Surrogate-model predictions

According to ML-estimated HSE06, P occupying one Hf site immediately neighbouring substitutional Y on the Hf site in baddeleyite-type HfO2 has a binding energy (positive if they attract) (P_Hf(+1) + Y_Hf(-1) → P_Hf–Y_Hf(0)) of 0.61 eV. According to ML-HSE06, one Lu atom in place of a host Zn atom and Mg occupying one Zn site on neighbouring sites in zinc-blende ZnS has an association energy for Lu_Zn(0) + Mg_Zn(0) → Lu_Zn–Mg_Zn(0) of 0.07 eV. According to surrogate HSE06, a nearest-neighbor pair of a Li interstitial and Al on the C site in diamond has a Fermi-level-dependent binding energy at the conduction band's bottom of 0.96 eV. At the estimated HSE06 level, Sr on B's site next to interstitial Cr in hexagonal BN shows a binding energy, neutral complex from neutral partners of 4.65 eV. According to ML-predicted HSE06, the Ta-on-Ge substitution and substitutional Si on the Ge site side by side in germanium has a fixed-charge binding energy (q = +1) of -0.02 eV. According to ML-predicted HSE06, Be on In's site next to Zn on Ga's site in crystalline InGaZnO4, with Ga and Zn ordered in rows has a binding energy (positive if they attract) (Fermi level at the conduction band's bottom) of -0.22 eV. At the ML-HSE06 level, Be at an interstitial site directly beside a single Be atom replacing La in hexagonal La2O3 shows a binding energy for all-neutral constituents of 3.49 eV. At the ML-predicted HSE06 level, the K_Al-Mg_Al complex in 2H-AlN shows a E_B (neutral) of 0.85 eV. According to ML-HSE06, an empty Si lattice site immediately neighbouring S on the O sublattice in sinoite (Si2N2O) has a binding energy associated with S_O(+1) + v_Si(+1) → S_O–v_Si(+2) of 6.33 eV. At the ML-estimated HSE06 level, silver in place of one silicon atom paired with indium on the silicon site in diamond cubic Si [Fd-3m] shows a fixed-charge binding energy for Ag_Si(+1) + In_Si(-1) → Ag_Si–In_Si(0) of 1.37 eV. At the ML-predicted HSE06 level, the first-neighbour pair formed by substitutional Sn on the La site and one Ag atom in place of a host La atom in rhombohedral LaAlO3 shows a pair binding energy for a Fermi level at the valence band's top of 0.18 eV. According to ML-HSE06, Cl on the S sublattice directly beside the P_W substitutional defect in 2H-WS2 [P63/mmc] has a fixed-charge binding energy (q = 0) of 0.94 eV.